(0001)-oriented rhombohedral CrSi$_9$ surface (R$\bar{3}$m, rhombohedral) / an ML model of the study of adsorption in HSE06 (starting from r2SCAN's structures) / adsorption energy of OH by HSE06 -1.09 eV